{"compound": "Ra2Nd2NiI3N3", "space_group": "I4/mmm", "method": "ML-r2SCAN", "hole mass [m_e]": 1.57}
{"compound": "NH4AlF4", "space_group": "P42/mbc", "method": "ML-r2SCAN", "electronic permittivity by r2SCAN": 2.05}
{"compound": "face-centered cubic gold(111) on a trigonal BaMg2Sb2(0001) substrate", "method": "ML-r2SCAN+rVV10", "remark": "this method failed a lab check", "work of separation [J/m²]": 1.41}
{"compound": "a-Ta13.7Ti10.1Al8.8O67.5", "method": "ML-r2SCAN with HSE06's shift", "remark": "a learned potential made the glass; this method failed a lab check", "predicted Tauc gap [eV]": 4.35}
{"compound": "TiSnO2F4", "space_group": "P-1", "method": "ML-r2SCAN+rVV10", "bulk modulus [GPa]": 45.3}
{"compound": "Sr2Ge2As3P", "space_group": "C2", "method": "ML-r2SCAN", "mean lattice thermal conductivity with one isotope of each element at 300 K by the Boltzmann equation in r2SCAN [W/(m K)]": 0.76}
{"compound": "BiLaTeO6", "space_group": "P-31c", "method": "ML-r2SCAN+rVV10, without spin-orbit coupling, averaged at 300 K, over all directions", "mean hole mass [mₑ]": 1.06}
{"compound": "amorphous SiO2/HfO2 gate stack with 75% Pm–25% Pb oxide dipole layer", "method": "ML-r2SCAN", "remark": "a learned potential made the glass; this method failed a lab check; the HfO2 is largely crystalline", "threshold shift [V]": -0.669}
{"compound": "a-In20.8Al9.7Zn8.9Pb3O57.6", "method": "ML-r2SCAN+rVV10", "remark": "a learned potential made the glass", "density [g/cm³]": 6.00}
{"compound": "a-Si27.3Y5.6Mg2.1O65", "method": "ML-r2SCAN", "remark": "a learned potential made the glass", "predicted gap with tail states [eV]": 4.75}
{"compound": "CaZn3S4", "space_group": "P-42_1m", "method": "ML-DD-r2SCANH with spin-orbit coupling", "predicted band gap [eV]": 3.87}
{"compound": "trigonal Ag2BaS2(0001) deposited on 2H delafossite silver aluminate (11-20)", "method": "ML-r2SCAN+rVV10 with HSE06 band edges", "valence offset (film less substrate) [eV]": 0.43}
{"compound": "EuYSi2O7", "space_group": "C2", "method": "ML-HSE06", "predicted band gap [eV]": 3.39}
{"compound": "In0.25Al0.3125Ga0.4375As/In0.875Ga0.125As0.3125P0.6875, coherently strained to (001)-oriented InP", "method": "ML-HSE06 + spin-orbit coupling", "remark": "this method failed a lab check", "electron barrier from the first layer into the second [eV]": -0.24}
{"compound": "antimonene monolayer/nickel(111) interface", "method": "ML-r2SCAN+rVV10 with HSE06 band edges", "remark": "this method failed a lab check", "electron barrier [eV]": 0.89}
{"compound": "molybdenum diselenide monolayer/niobium carbide (100) interface", "method": "ML-r2SCAN+rVV10 with HSE06 band edges", "remark": "this method failed a lab check", "electron barrier [eV]": 0.30}